## La3Zr on amorphous HfO2
ML-r²SCAN results
remark: a learned potential made the glass; this method failed a lab check
gate electrode EWF: 3.30 eV

## a-ZrO2 with a ReZr metal gate, with 4.5 O/nm² at the interface
ML-r²SCAN results
remark: a learned potential made the glass; this method failed a lab check
gate electrode EWF: 3.66 eV

## Au3La on amorphous HfO2 with 2 O/nm² between them
ML-r²SCAN results
remark: a learned potential made the glass; this method failed a lab check
gate electrode EWF: 4.06 eV

## Ni3Au on amorphous HfSiO4
ML-r²SCAN results
remark: a learned potential made the glass; this method failed a lab check
gate electrode EWF: 4.68 eV

## a-Al2O3 with a crystalline NbTc metal gate
ML-r²SCAN results
remark: a learned potential made the glass; this method failed a lab check
gate electrode EWF: 4.18 eV

## a-HfO2 with a Tl3Co metal gate
ML-r²SCAN results
remark: a learned potential made the glass; this method failed a lab check
gate electrode EWF: 3.87 eV

## a-SiO2 with a PtCo metal gate
ML-r²SCAN results
remark: a learned potential made the glass; this method failed a lab check
gate electrode EWF: 4.80 eV

## a-Al2O3 with a crystalline Tc3Mo metal gate, with 4.5 O/nm² at the interface
ML-r²SCAN results
remark: a learned potential made the glass; this method failed a lab check
gate electrode EWF: 4.81 eV

## a-Al2O3 with a Ba3Cu metal gate
ML-r²SCAN results
remark: a learned potential made the glass; this method failed a lab check
gate electrode EWF: 3.26 eV

## a-Al2O3 with a Mo3Mn metal gate, with 2 O/nm² at the interface
ML-r²SCAN results
remark: a learned potential made the glass; this method failed a lab check
gate electrode EWF: 4.18 eV

## a-ZrO2 with a CuHf metal gate
ML-r²SCAN results
remark: a learned potential made the glass; this method failed a lab check
gate electrode EWF: 3.74 eV

## crystalline NbAlC2 on amorphous Al2O3 with 4.5 O/nm² between them
ML-r²SCAN results
remark: a learned potential made the glass; this method failed a lab check
gate electrode EWF: 3.98 eV

## crystalline HfZrN2 on amorphous ZrO2
ML-r²SCAN results
remark: a learned potential made the glass; this method failed a lab check
gate electrode EWF: 3.63 eV

## a-ZrO2 with a crystalline PdAl metal gate
ML-r²SCAN results
remark: a learned potential made the glass; this method failed a lab check
gate electrode EWF: 3.93 eV

## a-Al2O3 with a crystalline TaVN2 metal gate
ML-r²SCAN results
remark: a learned potential made the glass; this method failed a lab check
gate electrode EWF: 3.42 eV

## a-HfO2 with an Os3Sc metal gate
ML-r²SCAN results
remark: a learned potential made the glass; this method failed a lab check
gate electrode EWF: 3.82 eV

## crystalline RuTa on amorphous Al2O3 with 4.5 O/nm² between them
ML-r²SCAN results
remark: a learned potential made the glass; this method failed a lab check
gate electrode EWF: 4.54 eV

## a-HfO2 with an Ir3Cr metal gate
ML-r²SCAN results
remark: a learned potential made the glass; this method failed a lab check
gate electrode EWF: 4.58 eV

## a-HfO2 with a crystalline Ti3CuC4 metal gate
ML-r²SCAN results
remark: a learned potential made the glass; this method failed a lab check
gate electrode EWF: 4.06 eV

## a-Al2O3 with a TaZr metal gate, with 7 O/nm² at the interface
ML-r²SCAN results
remark: a learned potential made the glass; this method failed a lab check
gate electrode EWF: 3.57 eV

## a-HfSiO4 with an Y3Sr metal gate
ML-r²SCAN results
remark: a learned potential made the glass; this method failed a lab check
gate electrode EWF: 3.63 eV

## largely disordered BeTi on amorphous HfSiO4
ML-r²SCAN results
remark: a learned potential made the glass; this method failed a lab check
gate electrode EWF: 3.90 eV

## a-Al2O3 with a Hf3Ni metal gate, with 7 O/nm² at the interface
ML-r²SCAN results
remark: a learned potential made the glass; this method failed a lab check
gate electrode EWF: 3.49 eV

## Ta3W on amorphous Al2O3
ML-r²SCAN results
remark: a learned potential made the glass; this method failed a lab check
gate electrode EWF: 3.89 eV